{"compound": "AlRhO3", "space_group": "I-42d, no. 122", "system": "(110) surface", "method": "ML-r²SCAN", "IP [eV]": 5.48}
{"compound": "NiHfO3", "space_group": "R3c", "system": "(11-20) surface", "method": "ML-r²SCAN+U", "IP [eV]": 6.36}
{"compound": "Mg3ZnIn8S16", "space_group": "P2/m, no. 10", "system": "(001) surface", "method": "ML-r²SCAN", "IP [eV]": 6.49}
{"compound": "Ca2PtO4", "space_group": "I4_1/acd, no. 142", "system": "(001) surface", "method": "ML-r²SCAN", "IP [eV]": 3.66}
{"compound": "W3S7", "space_group": "C2, no. 5", "system": "(001) surface", "method": "ML-r²SCAN+rVV10", "IP [eV]": 5.64}
{"compound": "Tl2WO6", "space_group": "P2/c, no. 13", "system": "(001) surface", "method": "ML-r²SCAN", "IP [eV]": 7.26}
{"compound": "KBiS2", "space_group": "C2/m, no. 12", "system": "(110) surface", "method": "ML-r²SCAN+rVV10", "IP [eV]": 4.53}
{"compound": "ZnFeIn2Ga2O7N", "space_group": "Cm, no. 8", "system": "(20-1) surface", "method": "ML-r²SCAN+U+rVV10", "IP [eV]": 6.06}